According to ML-r2SCAN+rVV10 with HSE06 band edges, a Re(10-10) contact to SrS(100) (remark: this method failed a lab check) has an n-type Schottky barrier of 0.62 eV.
According to ML-r2SCAN+rVV10 with HSE06 band edges, a V(100) contact to Sr3SiO5(101) (remark: this method failed a lab check) has an n-type Schottky barrier of 1.46 eV.
According to ML-r2SCAN+rVV10 with HSE06 band edges, Pm-3m RuAl(111) on P-4m2 InGaSb2(100) [zincblende (110)] (remark: this method failed a lab check) has an n-type Schottky barrier of -0.09 eV.
According to ML-r2SCAN+rVV10 with HSE06 band edges, a TiRu(110) contact to SiC(110) (F-43m) (remark: this method failed a lab check) has an n-type Schottky barrier of 0.52 eV.
At the ML-r2SCAN+rVV10 with HSE06 band edges level, a Mo(111) contact to cubic GaN(110) (remark: this method failed a lab check) shows an n-type Schottky barrier of 0.81 eV.
According to ML-r2SCAN+rVV10 with HSE06 band edges, a Nb3Pt(100) contact to CdO(100) (remark: this method failed a lab check) has an n-type Schottky barrier of -1.07 eV.
According to ML-r2SCAN+rVV10 with HSE06 band edges, an Au(110) contact to Bi2Te2S(0001) (remark: this method failed a lab check) has an n-type Schottky barrier of -0.71 eV.
At the ML-r2SCAN+rVV10 with HSE06 band edges level, a HgIn(10-14) contact to NdS2(100) (remark: this method failed a lab check; 4f levels left out) shows an n-type Schottky barrier of -0.38 eV.